Values estimated by a neural network for possibly hypothetical materials

[ML-DFT-r2SCAN] KRb2CrF6 (space group P-3m1), (01-12) surface: ionization potential = 4.4 eV